Approximate values: calculated results with some random noise added.

With exchange and correlation described by approximate r2SCAN (VASP, on a learned potential's structure, cutoff ev: 450, mesh ang: 32, semicore: True), the segregation energy per defect for a (11$\bar{2}$4) GB in Ru (configuration 2) with interstitial C at site 3 is -1.08 eV.
Checked the approximate r2SCAN lowest energy found relative to the nearest pair (charge +2, 3.86 Å apart) for a chlorine-for-oxygen substitution complexed with a germanium-for-aluminum substitution in α-aluminium oxide and got about -0.4 eV.
The value we adopt for the approximate r2SCAN (VASP, on a learned potential's structure, cutoff ev: 450, mesh ang: 32, semicore: True) segregation energy per defect of the Ru (10$\bar{1}$2) grain boundary with P at interstitial site 2 is -1.37 eV.
The approximate r2SCAN functional places the free energy of segregation to grain boundaries for Al dissolved in Ni at 650 K at -0.16 eV.
Estimated lowest energy found relative to the nearest pair (charge -2, 3.45 Å apart) for a vacancy of Ge next to a vacancy of O in rutile GeO2 (P42/mnm) (remark: v_Ge–v_O can rearrange into a lower defect) (approximate r2SCAN): about 1.88 eV.
At the approximate r2SCAN level, the free energy of segregation to grain boundaries for Mg dissolved in Co at 400 K is -0.66 eV.
As for Sb in place of Ge or Si at the interface of Ge on Si(110) (0.8×10¹⁴ per cm²), the segregation energy (from the interior of Ge) with approximate r2SCAN comes out at -0.02 eV.
